Rough figures, taken from calculations and perturbed at random

[approximate HSE06] HfO2 (Pca21), Sc on Hf's site next to a vacancy of O: binding energy (positive if they attract) (Sc_Hf(0) + v_O(+2) → Sc_Hf–v_O(+2)) = 0.39 eV